compound & symmetry & theory & reflectance (450 nm) [%] \\
\hline
Sc$_2$NbZn$_9$ & P4/mmm & ML-r²SCAN & 45.0 \\